| Formula | Space group | System | Functional | Remark | Result |
|---|---|---|---|---|---|
| (110)-oriented FeOSc3 surface | Pm-3m | - | ML-DFT (r2SCAN) | - | surface energy 1.42 J/m² |
| K3Al12O4N10 | Amm2 | - | ML-DFT (r2SCAN) | - | estimated band gap 0.00 eV |
| GeScTi | P4/nmm | scandium–titanium anti-site defect pair, charge: 0 | ML-DFT (r2SCAN) | - | energy to exchange two nearby atoms 0.98 eV |
| VBiRhPd | I-4m2 | - | ML-DFT (r2SCAN) | - | estimated band gap 0.00 eV |
| a-In2O3-SnO2-Ga2O3 (molar ratio 41.4:43.8:14.8) | - | - | ML-r²SCAN+rVV10 | a learned potential made the glass | density 6.55 g/cm³ |
| monolayer WSi2N4 on MoSi2(110) | - | - | ML-r²SCAN+rVV10 with HSE06 band edges | this method failed a lab check | electron barrier 0.83 eV |
| CdMg2Se3 | P6_3/mcm | - | ML-GW (G0W0 from r²SCAN) | - | estimated band gap 2.71 eV |
| a-Ga2O3–ZrO2 (47.1 mol% Ga2O3, 52.9 mol% ZrO2) | - | - | ML-DFT (r2SCAN) | a learned potential made the glass | static dielectric constant 15.4 |
| Bi6Hf2SnTi3 | P2/m | - | ML-PBEsol + spin-orbit coupling | - | phonon-limited resistivity at 300 K 49 μΩ cm |
| (110)-oriented CuPbTi surface | I-4c2 | - | ML-DFT (r2SCAN) | - | work function 4.33 eV |
| amorphous Ir55W15B30 | - | - | ML-DFT (r2SCAN) | a learned potential made the glass; the modulus is about 15% above a fully relaxed glass's | Young's modulus 200 GPa |
| NdPtAg4 | Cmcm | - | ML-DFT (r2SCAN) | - | shear modulus 28.4 GPa |
| Al18Hf3MgZn2 | Pmmm | - | ML-DFT (r2SCAN) | - | phonon-limited resistivity at 300 K 13.9 μΩ cm |
| AsCs5F2Se4 | Amm2 | - | ML-r²SCAN+rVV10 | - | formation energy -1.60 eV per atom |
| MgCuAuGa | F-43m | - | ML-DFT (r2SCAN) | - | bulk modulus 107 GPa |
| HfMg3Ni2 | Fd-3m | magnesium–hafnium anti-site defect pair, charge: 0 | ML-DFT (r2SCAN) | - | energy to exchange two nearby atoms 1.16 eV |
| In2Sn2O5 | P2/c | - | ML-DFT (r2SCAN) | - | static dielectric constant 15.5 |
| Cu6TaNbSe8 | F-43m | carriers: holes | ML-HSE06 with spin-orbit coupling where it matters, averaged at 300 K, over all directions | - | mean hole mass in HSE06 0.84 mₑ |
| HfMo8Nb2 | P4/m | - | ML-DFT (r2SCAN) | - | bulk modulus 233 GPa |
| Ca2PI(0001) (R-3m) with a Ti(0001) (P6_3/mmc) overlayer | - | - | ML-r²SCAN+rVV10 | this method failed a lab check | work of separation 0.92 J/m² |
| Ag2Ga2Se3S | C2 | Zn on S's site | ML-r²SCAN with HSE06 band edges | further charges may be stable | transition level above valence band (0/-1) 1.47 eV |
| a-B2O3–SiO2–Y2O3 (55.1 mol% B2O3, 30.5 mol% SiO2, 14.4 mol% Y2O3) | - | - | ML-r²SCAN+rVV10 | a learned potential made the glass | formation energy -2.86 eV/atom |
| (110)-oriented CuSc surface | Pm-3m | - | ML-r²SCAN+rVV10 | - | surface energy 1.60 J/m² |
| HfTeO | P3m1 | - | ML-r²SCAN+rVV10 | - | formation energy -2.23 eV per atom |